Machine-learning estimates for possibly hypothetical materials (not first-principles results).

ML-r2SCAN+rVV10 predicts that Li2SrBr4 [C2/m, #12] has an energy spacing of the two uppermost valence bands of 0.137 eV.